In place of calculations or measurements, all entries below give a machine-learned model's estimate of what the named method would yield. Some random noise has been added.

What does ML-predicted HSE06 give for the pair binding energy (neutral charge states, negative if unbound) of a defect pair in Si with a substitutional Be atom next to Ge on a host lattice site? about 0.3 eV.
In the ML-predicted HSE06 description of the nearest-neighbour configuration of the B interstitial and Ag at a site normally held by Si in SiGe (F-43m), the binding energy (energy released when two neutral defects form a neutral pair) is 3.24 eV.
The ML-predicted HSE06 functional places the binding energy (cost of moving the two defects far apart, all species neutral) for a complex of interstitial Fe and the Cl_i defect at nearest-neighbour separation in bulk 2H-WSe2 at about 1.42 eV.
For a complex of substitutional Bi on the Ge site and one Ti atom in an interstitial position at nearest-neighbour separation in germanium, we find the ML-predicted HSE06 neutral-pair binding energy to be 0.4 eV.
